ML estimates for possibly hypothetical materials

We ran ML-r2SCAN+rVV10 on BiTe<sub>2</sub>Br<sub>4</sub> (space group P-1) and found that its CBM effective mass is 1.90 m_0.
We ran an ML model of the study of adsorption in HSE06 (starting from r2SCAN's structures) on the (010) surface of Ga2S3 (space group Fddd) and found that its adsorption energy E<sub>ads</sub> of O at the HSE06 level is 2.01 eV.
We ran ML-vdW-DF3-opt2 on ScHS (space group I41md) and found that its formation energy per atom is -1.48 eV/atom.
We ran ML-hybrid DFT (HSE06) on Rb<sub>3</sub>Rh<sub>2</sub>O<sub>4</sub> (space group Cmcm) and found that its estimated E<sub>gap</sub> is 1.25 eV.
We ran ML-r2SCAN+rVV10 with HSE06 band edges on Ru(0001) on YTaO4(−111) (M′-fergusonite structure) and found that its n-type Schottky barrier is 1.98 eV.
We ran ML-hybrid DFT (HSE06) on an interstitial H atom (H<sub>i</sub>) in ZrMo<sub>2</sub>O<sub>8</sub> (space group C2/m) (remark: further charges may be stable) and found that its (0/+1) CTL above the VBM is 3.49 eV.
We ran ML-r2SCAN+rVV10 on Na<sub>2</sub>HfS<sub>3</sub> (space group Cmcm) and found that its CBM effective mass is 0.75 m_0.
When antisite Ta on the Cd sublattice (Ta<sub>Cd</sub>) in Cd<sub>2</sub>TaN<sub>3</sub> (space group Cmc2<sub>1</sub>) is calculated with ML-DD-RSH-CAM (remark: further charges may be stable), the (-1/0) CTL above the VBM is 2.95 eV.
We ran ML-r2SCAN+rVV10 with HSE06 band edges on monoclinic MoO<sub>2</sub>(010) deposited on tetragonal SeO<sub>2</sub>(100) (remark: this method failed a lab check) and found that its n-type Schottky barrier is 1.85 eV.
When glassy (BaO)<sub>0.517</sub>(La<sub>2</sub>O<sub>3</sub>)<sub>0.205</sub>(P<sub>2</sub>O<sub>5</sub>)<sub>0.119</sub>(GeO<sub>2</sub>)<sub>0.159</sub> is calculated with ML-r2SCAN with HSE06's shift (remark: a learned potential made the glass; this method failed a lab check), the estimated Tauc bandgap E<sub>g</sub> is 5.27 eV.
When LiY<sub>2</sub>AgSb<sub>2</sub>O<sub>9</sub> (space group P2/c) is calculated with ML-r2SCAN+rVV10, the G is 51 GPa.
We ran ML-r2SCAN+rVV10 on Pm-3m Sc3InN(100) on Fm-3m AgCl(100) (remark: this method failed a lab check) and found that its work of separation W<sub>sep</sub> is 2.11 J/m^2.
We ran ML-DFT (r2SCAN) on the (100) surface plane of Heusler ScNi<sub>2</sub>In and found that its workfunction is 4.26 eV.
When tetragonal TmOI(001) with an orthorhombic Zr<sub>3</sub>N<sub>4</sub>(100) overlayer is calculated with ML-r2SCAN+rVV10 (remark: this method failed a lab check), the work of separation W<sub>sep</sub> is 0.36 J/m^2.
We ran ML-r2SCAN with HSE06's shift on glassy Sn<sub>23</sub>C<sub>37</sub>Te<sub>33</sub>Se<sub>7</sub> (remark: a learned potential made the glass; this method failed a lab check) and found that its estimated Tauc bandgap E<sub>g</sub> is 1.07 eV.
We ran ML-r2SCAN on a learned potential's paths on Ca diffusing interstitially in Ca<sub>3</sub>Al<sub>3</sub>SbSi<sub>2</sub>O<sub>14</sub> (space group P321) (ion charge: 2, path: the easiest) and found that its migration energy is 0.54 eV.
We ran ML-DFT (r2SCAN) on the (001) surface plane of ordered Mg<sub>0.625</sub>Zn<sub>0.375</sub>O (space group I4/mmm) (from the bulk band edges) and found that its ionization energy is 4.78 eV.
When Bi<sub>2</sub>ZnO<sub>4</sub> (space group I4<sub>1</sub>/amd) is calculated with ML-hybrid DFT (HSE06), the formation energy per atom is -1.15 eV/atom.
We ran ML-r2SCAN+rVV10 on amorphous Si75Al20B5 oxide (remark: a learned potential made the glass) and found that its material density is 2.27 g cm⁻³.
When the (110) surface of Y2Be2O5 (space group C2/c) is calculated with ML-DFT (r2SCAN), the ionization energy is 5.71 eV.
When glassy Si<sub>0.51</sub>Al<sub>0.31</sub>Y<sub>0.13</sub>Ti<sub>0.05</sub>O<sub>0.965</sub>N<sub>0.543</sub> is calculated with ML-hybrid DFT (HSE06) (remark: a learned potential made the glass), the estimated electronic band gap taking tail states into account is 3.69 eV.
When monolayer HfSe2 on Nb(100) is calculated with ML-r2SCAN+rVV10, the unrelaxed W<sub>sep</sub> is 2.30 J/m^2.
When V<sub>2</sub>Zn<sub>2</sub>Ga<sub>3</sub>Cu<sub>5</sub>Ni<sub>28</sub> (space group P3m1) is calculated with ML-DFT (r2SCAN), the formation energy per atom is -0.12 eV/atom.
We ran ML-DFT (r2SCAN) on the (11-23) surface plane of Zr<sub>5</sub>C<sub>4</sub>Sb (space group R-3m) and found that its E<sub>surf</sub> is 1.65 J/m^2.
When a dilute Ta solute in Sn (space group Fd-3m) is calculated with ML-DFT (r2SCAN), the solution energy relative to the elemental solute is 3.11 eV.
We ran ML-DFT (r2SCAN) on the Ni<sub>3</sub>Si/F-terminated diamond(110) metal-semiconductor junction and found that its interfacial energy is -2.72 J/m^2.
When MgPd<sub>5</sub>P<sub>2</sub> (space group Immm) is calculated with ML-DFT (PBEsol), the G is 35.6 GPa.
We ran ML-DFT (r2SCAN) on the (010) surface plane of La<sub>2</sub>TiRu<sub>7</sub> (space group Cmcm) and found that its workfunction is 2.50 eV.
We ran ML-r2SCAN+rVV10 on single-layer WSSe (Se side down)/TiTe<sub>2</sub> and found that its unrelaxed W<sub>sep</sub> is 0.28 J/m^2.
We ran ML-DFT (r2SCAN) on the (01-15) surface plane of Tb<sub>2</sub>SeSi (space group R3m) and found that its E<sub>surf</sub> is 0.95 J/m^2.
We ran ML-r2SCAN+U on Th3TeO4Cl4 (space group P4mm) and found that its estimated E<sub>gap</sub> is 1.01 eV.
When Al0.95Ge0.05O1.05N0.31 glass is calculated with ML-r2SCAN with HSE06's shift (remark: a learned potential made the glass; this method failed a lab check), the estimated Tauc bandgap E<sub>g</sub> is 4.52 eV.